Surrogate-model predictions

I4/mmm Ba2HfS4(001) on Pnma Sr2Si(100); ML-predicted r²SCAN+rVV10; work of separation W_sep 0.9 J m⁻²
Fm-3m Mg2Ge(111) on R-3m KLaTe2(0001); ML-predicted r²SCAN+rVV10; work of separation W_sep 0.5 J m⁻²
KLaTe₂(0001) [R3̄m] on top of Cs₂Se₃(110) [Cmc2₁]; ML-predicted r²SCAN+rVV10; work of separation W_sep 0.4 J m⁻²
P63/mmc Ti3Al(20-21) on P63/mmc Nb2AlC(0001); ML-predicted r²SCAN+rVV10; work of separation W_sep 4.8 J m⁻²
P-6m2 WC(10-11) on I4/mcm CoSn2(100); ML-predicted r²SCAN+rVV10; work of separation W_sep 2.6 J m⁻²
P-6m2 MoC(10-10) on Cmcm ScGe2(021); ML-predicted r²SCAN+rVV10; work of separation W_sep 2.8 J m⁻²
FeAl₆(001) [Cmcm] on top of Y₅Si₃(101̄0) [P6₃/mcm]; ML-predicted r²SCAN+rVV10; work of separation W_sep 2.6 J m⁻²
DyH₂(110) [Fm3̄m] on top of Mo₂C(010) [Pbcn]; ML-predicted r²SCAN+rVV10; work of separation W_sep 2.8 J m⁻²
Cs(100) [Im3̄m] on top of Na(110) [Im3̄m]; ML-predicted r²SCAN+rVV10; work of separation W_sep 0.2 J m⁻²
Nb₆C₅(111̄) [C2/m] on top of Si(100) [Fd3̄m]; ML-predicted r²SCAN+rVV10 (remark: this method failed a lab check: work of separation); work of separation W_sep 2.8 J m⁻²
Fm-3m HfN(100) on Fm-3m Li3Sb(100); ML-predicted r²SCAN+rVV10 (remark: this method failed a lab check: work of separation); work of separation W_sep 1.5 J m⁻²
MnPt(001) [P4/mmm] on top of NaErS₂(101̄4) [R3̄m]; ML-predicted r²SCAN+rVV10 (remark: this method failed a lab check: work of separation); work of separation W_sep 1.8 J m⁻²
Pt₂Ge(101̄0) [P6̄2m] on top of Zn(0001) [P6₃/mmc]; ML-predicted r²SCAN+rVV10; work of separation W_sep 2.5 J m⁻²
Tm(0001) [P6₃/mmc] on top of TaSe₃(101̄) [P2₁/m]; ML-predicted r²SCAN+rVV10; work of separation W_sep 2.9 J m⁻²
ZrTe(101̄1) [P6̄m2] on top of HfSiO₄(101) [I4₁/amd]; ML-predicted r²SCAN+rVV10 (remark: this method failed a lab check: work of separation); work of separation W_sep 1.8 J m⁻²
DyH₂(110) [Fm3̄m] on top of Cs(100) [Im3̄m]; ML-predicted r²SCAN+rVV10; work of separation W_sep 0.4 J m⁻²
AlAs(100) [F4̄3m] on top of AgIn₅Se₈(001) [P4̄2m]; ML-predicted r²SCAN+rVV10; work of separation W_sep 1.3 J m⁻²
MgAs₄(100) [P4₁2₁2] on top of K₂HgO₂(001) [I4/mmm]; ML-predicted r²SCAN+rVV10; work of separation W_sep 0.5 J m⁻²
Mo(110) [Im3̄m] on top of KErTe₂(101̄4) [R3̄m]; ML-predicted r²SCAN+rVV10 (remark: this method failed a lab check: work of separation); work of separation W_sep 1.6 J m⁻²
Nb₂Se(001) [C2/m] on top of SrPd₅(112̄1) [P6/mmm]; ML-predicted r²SCAN+rVV10; work of separation W_sep 2.2 J m⁻²
Y₂BiO₂(001) [I4/mmm] on top of ScGe₂(010) [Cmcm]; ML-predicted r²SCAN+rVV10; work of separation W_sep 3.1 J m⁻²
BiOF(001) [P4/nmm] on top of ZnSiO₃(110) [C2/c]; ML-predicted r²SCAN+rVV10; work of separation W_sep 0.6 J m⁻²
Sc₅Si₃(0001) [P6₃/mcm] on top of YCuS₂(001) [Pnma]; ML-predicted r²SCAN+rVV10 (remark: this method failed a lab check: work of separation); work of separation W_sep 1.6 J m⁻²
I4/m Nb5Te4(110) on Pm-3m SmRh(100); ML-predicted r²SCAN+rVV10; work of separation W_sep 2.1 J m⁻²
Fm-3m Li2S(110) on Cmcm AgCuS(110); ML-predicted r²SCAN+rVV10; work of separation W_sep 0.7 J m⁻²
BaZrO₃(110) [Pm3̄m] on top of Gd₂Sn₂O₇(110) [Fd3̄m]; ML-predicted r²SCAN+rVV10; work of separation W_sep 1.4 J m⁻²
VNi₃(101) [I4/mmm] on top of V₅Si₃(110) [I4/mcm]; ML-predicted r²SCAN+rVV10; work of separation W_sep 5.1 J m⁻²
NbAs(001) [I4₁md] on top of TiGa₃(112) [I4/mmm]; ML-predicted r²SCAN+rVV10; work of separation W_sep 3.8 J m⁻²
Al₂O₃(0001) [R3̄c] on top of Nd₂O₂Se(0001) [P3̄m1]; ML-predicted r²SCAN+rVV10; work of separation W_sep 1.9 J m⁻²
Zn(101̄0) [P6₃/mmc] on top of CuBSe₂(101) [I4̄2d]; ML-predicted r²SCAN+rVV10 (remark: this method failed a lab check: work of separation); work of separation W_sep 1.1 J m⁻²
Nb₃Se₄(101̄0) [P6₃/m] on top of DyH₂(111) [Fm3̄m]; ML-predicted r²SCAN+rVV10; work of separation W_sep 1.4 J m⁻²
Ba₃MgNb₂O₉(112̄0) [P3̄m1] on top of MgBr₂(0001) [P3̄m1]; ML-predicted r²SCAN+rVV10; work of separation W_sep 0.4 J m⁻²